Estimated by a model fitted to DFT

compound  functional  remark  result
Pm-3m CoAl(110) on R-3c Ni3C(01-12)  ML-r²SCAN+rVV10  -  work of separation (WoS) 4.3 J m-2
Zn(0001)/N-ended ε-Fe2N-type Ta2N(0001)  ML-r²SCAN+rVV10  this method has passed no lab check, and failed one on pairs that react  interfacial cleavage energy 1 J m-2
cubic GeTe(110)/Ba2PdF6(100) interface  ML-r²SCAN+rVV10  -  work of separation (WoS) 0.3 J m-2
Cu2ZnSnSe4(100)/AgLaOS(001) interface  ML-r²SCAN+rVV10  -  work of separation (WoS) 1 J m-2
Fm-3m ThSe(100) on Pm-3m NdCd(100)  ML-r²SCAN+rVV10  -  work of separation (WoS) 1.4 J m-2
P63/mmc Ta4AlC3(0001) on Pm-3m VRh3(100)  ML-r²SCAN+rVV10  -  work of separation (WoS) 5.8 J m-2
Au(100)/LiPb(11-20) interface  ML-r²SCAN+rVV10  -  work of separation (WoS) 2 J m-2
Na(110)/MoP2(010) interface  ML-r²SCAN+rVV10  -  work of separation (WoS) 1.4 J m-2
PtGe2(101)/Ta5B6(010) interface  ML-r²SCAN+rVV10  -  work of separation (WoS) 3.5 J m-2
MgPSe3(0001)/MgI2(0001) interface  ML-r²SCAN+rVV10  -  work of separation (WoS) 0.2 J m-2
SrGa4(112)/TbAs(100) interface  ML-r²SCAN+rVV10  -  work of separation (WoS) 1 J m-2
HfSiS(001)/LaSb(100) interface  ML-r²SCAN+rVV10  -  work of separation (WoS) 0.5 J m-2